Estimated by a model fitted to DFT

According to ML-predicted HSE06, a pair made of a vanadium interstitial and a substitutional Bi impurity in Ge (remark: shallow levels aren't counted) has a transition level above valence band (+1/0) of 0.59 eV.
According to ML-HSE06, a pair made of Hf-site Fe and O-site C in ordered Hf₀.₅Zr₀.₅O₂ (Pc, #7) (alloy with ordered site occupancy) (remark: shallow levels aren't counted) has a transition level above valence band (+2/+1) of 3.19 eV.
At the ML-predicted HSE06 level, a pair made of Si-site P and Si-site Ge in α-quartz O₂Si (remark: shallow levels aren't counted) shows a transition level above valence band (+1/-1) of 5.52 eV.
At the surrogate HSE06 level, a pair made of a Fe interstitial and Hf-site Si in HfO₂ (Pca2₁, #29) (remark: shallow levels aren't counted) shows a transition level above valence band (+1/0) of 3.71 eV.
At the ML-estimated HSE06 level, a pair made of an O interstitial and As-site S in cubic AsB (remark: shallow levels aren't counted) shows a transition level above valence band (+1/-1) of 1.62 eV.
At the ML-estimated HSE06 level, a pair made of Sc-site Nb and Sc-site In in cubic O₃Sc₂ (remark: shallow levels aren't counted) shows a transition level above valence band (+1/0) of 4.25 eV.
According to ML-predicted HSE06, a pair made of O-site I and Al-site Ge in α-Al₂O₃ (remark: shallow levels aren't counted) has a transition level above valence band (+3/+2) of 0.17 eV.
According to estimated HSE06, P on N's site next to interstitial vanadium (V, which isn't a vacancy) in BN (F-43m) (remark: shallow levels aren't counted) has a transition level above valence band (+1/0) of 4.41 eV.
At the ML-estimated HSE06 level, a pair made of a vacancy on the In sublattice and In-site Sr in c-In₂O₃ (remark: shallow levels aren't counted) shows a transition level above valence band (+1/0) of 1.05 eV.
At the ML-HSE06 level, a pair made of Zn on the O site and Zn-site Sn in OZn (remark: shallow levels aren't counted) shows a transition level above valence band (+2/+1) of 2.04 eV.
At the surrogate HSE06 level, a pair made of a N interstitial and Si-site H in 4H-CSi (remark: shallow levels aren't counted) shows a transition level above valence band (0/-1) of 1.62 eV.
According to ML-predicted HSE06, a pair made of a Na interstitial and a vacancy on the O sublattice in monoclinic Ga₂O₃ (remark: shallow levels aren't counted) has a transition level above valence band (+3/+1) of 2.4 eV.